Surrogate-model predictions

With surrogate r2SCAN+rVV10, we obtain for cubic Nb3Pt(110) on top of C15 PrMg2(110) a work of interfacial separation of 3.44 J m⁻².
Calculations on Ag(111) in contact with Nb-terminated aluminium diboride-type NbB2(0001) with surrogate r2SCAN+rVV10 (remark: this method has passed no lab check, and failed one on pairs that react) yield a work of separation (WoS) of 3.29 J m⁻².
Calculations on Fm-3m Fe3Al(110) on Fm-3m BaO(100) with surrogate r2SCAN+rVV10 (remark: this method failed a lab check: work of separation) yield a work of interfacial separation of 1.32 J m⁻².
With surrogate r2SCAN+rVV10, we obtain for hexagonal Pd2Si(11-21) on top of 1T-PdTe2(0001) a work of interfacial separation of 1.3 J m⁻².
With surrogate r2SCAN+rVV10, we obtain for hexagonal V2AlC(0001) on top of rhombohedral BaGeF6(01-12) (remark: this method failed a lab check: work of separation) a work of interfacial separation of 1.3 J m⁻².
Calculations on fcc Cu(100) on top of SiO2(001) [I-42d] with surrogate r2SCAN+rVV10 (remark: this method failed a lab check: work of separation) yield a work of interfacial separation of 1.62 J m⁻².
With surrogate r2SCAN+rVV10, we obtain for Pm-3m PdCu3(110) on Pca21 ZrO2(100) (remark: this method failed a lab check: work of separation) a work of interfacial separation of 1.3 J m⁻².
With surrogate r2SCAN+rVV10, we obtain for orthorhombic Cu2SnTe3(121) on top of cubic PbSe(110) (remark: this method failed a lab check: work of separation) a work of interfacial separation of 0.54 J m⁻².